| formula | symmetry | system | functional | result |
|---|---|---|---|---|
| orthorhombic Rh₂Ir₂Zn | Amm2 | - | ML-r2SCAN meta-GGA | estimated fundamental gap including spin–orbit effects 0.00 eV |
| CsBeVS3 | Cmcm | at 300 K | ML-r2SCAN+rVV10 | phonon frequency below which 90% of the heat is carried 253 cm-1 |